Rough figures, taken from calculations and perturbed at random.

What does approximate r²SCAN+rVV10 with HSE06 band edges give for the conduction band offset (Bi<sub>2</sub>Te<sub>2</sub>Se relative to WS<sub>2</sub>) of monolayer Bi<sub>2</sub>Te<sub>2</sub>Se stacked on monolayer tungsten disulfide? about -1.00 eV.
Within approximate r²SCAN+rVV10 with HSE06 band edges, the conduction band offset (GaS relative to GeH) for monolayer gallium(II) sulfide stacked on monolayer germanium monohydride comes to -0.69 eV.
We report the approximate r²SCAN+rVV10 with HSE06 band edges conduction band offset (BiI<sub>3</sub> relative to PbI<sub>2</sub>) for monolayer bismuth triiodide stacked on monolayer lead iodide as about 0.0 eV.
What does approximate r²SCAN+rVV10 with HSE06 band edges give for the conduction band offset (CaI<sub>2</sub> relative to SnS<sub>2</sub>) of monolayer calcium iodide stacked on monolayer tin disulfide? about 3.08 eV.
With the approximate r²SCAN+rVV10 with HSE06 band edges functional, the conduction band offset (MoS<sub>2</sub> relative to HfSeS) for monolayer molybdenum disulfide stacked on monolayer HfSeS works out to about 0.41 eV.
Modelling HfNBr on PtSe2 with approximate r²SCAN+rVV10 with HSE06 band edges, one finds that the conduction band offset (HfNBr relative to PtSe<sub>2</sub>) is about 0.19 eV.
